Surrogate-model predictions

[surrogate r2SCAN+rVV10] P63/mmc Nb2AlC(0001) on Fd-3m PrMg2(111): interface separation energy = 2.91 J/m²
[surrogate r2SCAN+rVV10] Fm-3m Al(111) on Fm-3m KBr(110) (remark: this method failed a lab check: work of separation): interface separation energy = 0.29 J/m²
[surrogate r2SCAN+rVV10] Ir3Si(001) [I4/mcm] covered by Sb(0001) [R-3m]: interface separation energy = 2.5 J/m²
[surrogate r2SCAN+rVV10] LaCu2(10-11) [P6/mmm] covered by TiSb2(101) [I4/mcm]: interface separation energy = 2 J/m²
[surrogate r2SCAN+rVV10] Pd(111) on B-ended MgB2(0001) (aluminium diboride structure) (remark: this method has passed no lab check, and failed one on pairs that react): work of interfacial separation per unit area = 4.36 J/m²
[surrogate r2SCAN+rVV10] I41/amd YSi2(001) on P6/mmm NbAu2(10-10): interface separation energy = 4.03 J/m²
[surrogate r2SCAN+rVV10] CoSi(100) [P213] covered by FePt(101) [P4/mmm]: interface separation energy = 3.4 J/m²
[surrogate r2SCAN+rVV10] ZnSiN2(010) [Pna21] covered by Zr(10-10) [P63/mmc] (remark: this method failed a lab check: work of separation): interface separation energy = 3.34 J/m²